Approximate values: calculated results with some random noise added.

If you need the transition level above valence band (+8/+6) for S at the O position paired with S at the O position in monoclinic HfO2 (remark: the host may rearrange around S_O–S_O(+8); S_O–S_O(+8) may not be converged; S_O–S_O(+6) may not be converged; the host may rearrange around S_O–S_O(+6); a level of S_O–S_O may be missing), approximate HSE06 gives about 0.68 eV.
For N at the O position paired with Zr at the In position in cubic In2O3, we find the approximate r²SCAN transition level above valence band (+2/0) to be about 0.3 eV.
Entry for Mg at the Si position in 4H-SiC: approximate HSE06 transition level above valence band (-1/-2) = 1.16 eV.
Within the approximate HSE06 approximation, the transition level above valence band (+1/0) for Al on Ti's site in rutile TiO2 (P42/mnm) (remark: sensitive to the host's soft mode) takes the value -0.33 eV.
The approximate r²SCAN number for the transition level above valence band (+3/+2) of N at the O position paired with Sr at the Hf position in m-HfO2 is -0.01 eV.
Applied to Al on Ga's site next to a vacancy of In in InGaZnO4 (P2/m, an ordered alloy) (remark: the host may rearrange around Al_Ga–v_In(0); Al_Ga–v_In(-2) can rearrange into a lower defect; Al_Ga–v_In can rearrange into a lower defect), approximate HSE06 gives the transition level above valence band (0/-2) as 2.0 eV.
Approximate HSE06 transition level above valence band (0/-1) for a S-vacancy complex in Si: about 1.3 eV.
Approximate PBE0 puts the transition level above valence band (0/-2) for La on Ca's site next to O on F's site in CaF2 (Fm-3m) (remark: the host may rearrange around La_Ca–O_F(-2)) at about 10.11 eV.
Approximate PBE0 puts the transition level above valence band (-2/-3) for Ca at the Al position paired with an Al monovacancy in α-Al2O3 (No. 167) (remark: Ca_Al–v_Al can rearrange into a lower defect) at 2.95 eV.
Our approximate HSE06 estimate of the transition level above valence band (-3/-4) for a hafnium–oxygen divacancy in ferroelectric orthorhombic HfO2 (remark: v_Hf–v_O(-4) may not be converged) is 5.87 eV.
The predicted transition level above valence band (+2/0) for S on N's site next to interstitial H in wurtzite GaN (P63mc), using approximate HSE06, is about 1.9 eV.
For C at the O position paired with Ti at the Ga position in monoclinic Ga2O3 (remark: C_O–Ti_Ga(+6) has rearranged away from the named sites; C_O–Ti_Ga(+6) may not be converged; the host may rearrange around C_O–Ti_Ga(+5); C_O–Ti_Ga(+5) may not be converged; the host may rearrange around C_O–Ti_Ga(+6)), the transition level above valence band (+6/+5) at the approximate HSE06 level of theory is 1.12 eV.
The short answer is that the approximate r²SCAN transition level above valence band (0/-1) for Be at the Al position in AlN is about 0.63 eV.
If approximate HSE06 is used for N on O's site next to Sc on Hf's site in HfZrO4 (Pc, an ordered alloy), the resulting transition level above valence band (+3/+2) is about 1.6 eV.
In the case of Ba at the Hf position paired with Ba at the Hf position in monoclinic HfO2 (No. 14) (remark: Ba_Hf–Ba_Hf(-2) has rearranged away from the named sites), the transition level above valence band (-2/-4) from approximate r²SCAN is 1.42 eV.
Using approximate HSE06, we find that the transition level above valence band (-1/-3) for a Ca monovacancy paired with H at an interstitial site in CaF2 (No. 225) (remark: v_Ca–H_i(-3) may not be converged) is 7.24 eV.
